BiP2 (Pna21), Ge on P's site, in the growth that favours it most by ML-r2SCAN with HSE06 band edges (remark: further charges may be stable) -> defect formation energy ΔHD,q (q = +1, EF = EV) 0.97 eV
orthorhombic Ti4AlB3 (Pmmm, No. 47) by ML-r2SCAN -> CIELAB lightness L* 75.8
rhombohedral Eu5(BO3)3F (R3, No. 146), at a temperature of 300 K by ML-r2SCAN -> median free path of the heat carriers 17.0 nm
tetragonal Ti4Mn3As4Ir10Rh3 (I4/mmm, No. 139) by ML-r2SCAN -> ρλ along the most favorable axis 16.6 ×10⁻¹⁶ Ω m²